Surrogate-model predictions

Crystal  Functional  Remark  Work of separation [J/m²]
cubic V3Ge(111) on top of cubic RhSi(111)  ML-estimated r2SCAN+rVV10  -  5.22
P63/mcm Zr5Si3(10-10) on Pnma SrSnO3(001)  ML-estimated r2SCAN+rVV10  this method failed a lab check: work of separation  3.62